Surrogate-model predictions

Task: estimate the estimated HSE06 result for the first-neighbour pair formed by interstitial Ni and interstitial N in monoclinic HfO2.
Answer: binding energy (positive if they attract) (N_i(+2) + Ni_i(+3) → N_i–Ni_i(+5)) -1.01 eV